ML-r²SCAN predicts that BTe12Ir4Pd3 (Cmc21) has a longitudinal sound velocity of 3.90 km s⁻¹.